crystal	space group	system	theory	remark	result
monolayer WSe2 with an amorphous GaPrO3 overlayer	-	-	ML-r2SCAN with hybrid band edges	a learned potential made the glass; this method failed a lab check; 4f levels left out	electron barrier 1.78 eV
Nb9VO25	I-4	vanadium antisite on the niobium site, in the growth that favours it most	ML-r2SCAN with HSE06 band edges	further charges may be stable	formation energy with Fermi level in mid gap 0.15 eV
Fm-3m KF(100)/Pmn21 Cu3PSe4(010) heterojunction, lattice match 2	-	-	ML-r2SCAN+rVV10 with HSE06 band edges	-	valence offset (film less substrate) -2.90 eV
Li2Ni23O24	P2/m	-	ML-r²SCAN	-	bulk modulus 205 GPa
CsSb5S8	C2/m	-	ML-r²SCAN	without LO-TO splitting	highest zone-center phonon frequency 349 cm-1
amorphous As28Te50Se22	-	-	an ML model of a learned potential	-	density 5.15 g/cm³
Cu2CdSiS4	P-1	-	ML-r2SCAN+D4	-	bulk modulus 73 GPa
K3TaO4	Pnma	-	ML-r2SCAN+rVV10	-	shear modulus 13.8 GPa
W7HfSe16	P-6m2	selenium antisite on the tungsten site (Se_W)	ML-r2SCAN+rVV10 with HSE06 band edges	further charges may be stable	transition level above valence band (+1/0) 0.12 eV
a-Si0.71Zr0.29Ox	-	-	ML-r²SCAN	a learned potential made the glass	static dielectric constant 6.64
Pb2Sb3O6Br	P21/m	-	ML-r2SCAN+rVV10	-	bulk modulus 29.5 GPa
MoP4O12	C2/c	-	ML-r2SCAN+U	-	shear modulus 30.4 GPa